Machine-learning estimates, not calculations

Formula; Method; Remark; Result
P63/mmc AlTi4N3(0001) on P63/mmc Ti2AlC(0001); ML-estimated r2SCAN+rVV10; -; work per unit area to separate the interface into two free surfaces 4.9 J/m^2
Pm-3m LaSn3(111) on top of P6_3/mmc InGaO3(10-10); ML-estimated r2SCAN+rVV10; this method failed a lab check: work of separation; work per unit area to separate the interface into two free surfaces 1.34 J/m^2
Pm-3m Pd3Sn(111) on Immm CsS(010); ML-estimated r2SCAN+rVV10; this method failed a lab check: work of separation; work per unit area to separate the interface into two free surfaces 0.83 J/m^2
Pnma YScO3(100) on Cmce BaSiN2(010); ML-estimated r2SCAN+rVV10; -; work per unit area to separate the interface into two free surfaces 0.64 J/m^2
Fm-3m Rh(111) on top of R-3m Bi(01-15); ML-estimated r2SCAN+rVV10; -; work per unit area to separate the interface into two free surfaces 2.15 J/m^2
Ag(001)/NiSi2(110) stack; ML-estimated r2SCAN+rVV10; this method has passed no lab check, and failed one on pairs that react; reversible work per unit area to separate the interface into two free surfaces 2.05 J/m^2
Fm-3m Ca(100) on top of P6_3/mmc Zn(0001); ML-estimated r2SCAN+rVV10; -; work per unit area to separate the interface into two free surfaces 1.51 J/m^2
R-3m KYS2(10-14) on Pnnm FeAs2(010); ML-estimated r2SCAN+rVV10; -; work per unit area to separate the interface into two free surfaces 0.38 J/m^2
P6_3/mmc Sm(0001) on top of I4/mcm Mo5Ge3(110); ML-estimated r2SCAN+rVV10; -; work per unit area to separate the interface into two free surfaces 3.45 J/m^2
Pm-3m TbMg(100) on top of Fm-3m CaO(100); ML-estimated r2SCAN+rVV10; this method failed a lab check: work of separation; work per unit area to separate the interface into two free surfaces 1.1 J/m^2
P6_3/mmc WB2(0001) on top of C2/c CaAl4O7(100); ML-estimated r2SCAN+rVV10; this method failed a lab check: work of separation; work per unit area to separate the interface into two free surfaces 1.93 J/m^2
Fd-3m ScNi2(111) on top of I4_1md NbAs(001); ML-estimated r2SCAN+rVV10; -; work per unit area to separate the interface into two free surfaces 4.37 J/m^2